Output of a DFT surrogate for possibly hypothetical materials (not first-principles results)

Q: What does ML-GGA-PBEsol give for Al2 Ni2 Ti1 in I4/mmm?
A: The N(E_F) is 0.69 per eV per atom.

Q: What does ML-r²SCAN give for Al8 Ca1 Sc3 in R3m?
A: The v_t is 4.78 km/s.

Q: What does ML-r2SCAN and HSE06 give for K1 Lu1 O2 in R-3m?
A: The ionic dielectric constant is 9.5.

Q: What does ML-r2SCAN+rVV10 with HSE06 band edges give for F-43m GaSb(110) on P6322 BaAl2O4(0001)?
A: The CBO (film − the substrate) is -1.36 eV.